Surrogate-model predictions

Task: estimate the ML-estimated r²SCAN result for C migration by the interstitial mechanism in GeO2 in P3121 (α-quartz, charge 0).
Answer: migration barrier 2.2 eV

Task: estimate the surrogate HSE06 result for Re migration by the vacancy mechanism in BN in F-43m (zinc-blende, on B's site, paired with a vacancy of B, charge +1).
Answer: migration barrier 4.24 eV

Q: What does estimated HSE06 give for diffusion of the P_O-V_O complex in hexagonal La2O3 (triply positive)?
A: The migration barrier is 1.52 eV.

Task: estimate the ML-predicted r²SCAN result for diffusion of the Te_P-V_P complex in zinc-blende GaP (doubly positive).
Answer: migration barrier 2.98 eV

Task: estimate the surrogate r²SCAN result for Na migration by the interstitial mechanism in ZrO2 in P21/c (monoclinic, charge +1).
Answer: migration barrier 2.34 eV

Q: What does surrogate r²SCAN give for Se migration by the interstitial mechanism in InGaZnO4 in P2/m (ordered crystalline, charge -2)?
A: The migration barrier is 1.09 eV.

Task: estimate the surrogate HSE06 result for Mn diffusing interstitially in zinc-blende GaAs (net charge 0).
Answer: migration barrier 0.42 eV

Q: What does surrogate r²SCAN give for F migration by the interstitial mechanism in CdTe in F-43m (zinc-blende, charge -1)?
A: The migration barrier is 0.92 eV.

Q: What does ML-estimated r²SCAN give for diffusion of the Ca_B-V_B complex in zinc-blende BAs (net charge -4)?
A: The migration barrier is 3.75 eV.

Q: What does ML-predicted HSE06 give for Ca migration by the interstitial mechanism in YF3 in Pnma (orthorhombic, charge +2)?
A: The migration barrier is 1.56 eV.

Task: estimate the ML-r²SCAN result for Sb diffusing interstitially in zinc-blende ZnS (singly positive).
Answer: migration barrier 0.71 eV

Q: What does ML-estimated r²SCAN give for Ni migration by the vacancy mechanism in Si in Fd-3m (diamond-cubic, on Si's site, paired with a vacancy of Si, charge 0)?
A: The migration barrier is 1.21 eV.

Q: What does estimated r²SCAN give for P migration by the vacancy mechanism in HfO2 in P21/c (monoclinic, on O's site, paired with a vacancy of O, charge +1)?
A: The migration barrier is 2.55 eV.

Task: estimate the ML-predicted HSE06 result for Ta migration by the vacancy mechanism in SiC in F-43m (3C, on Si's site, paired with a vacancy of Si, charge +3).
Answer: migration barrier 5.97 eV

Q: What does ML-predicted r²SCAN give for diffusion of the Al_Ru-V_Ru complex in hcp Ru?
A: The migration barrier is 2.12 eV.

Task: estimate the ML-estimated r²SCAN result for Sb diffusing interstitially in bulk 2H-WSe2 (singly positive).
Answer: migration barrier 1.16 eV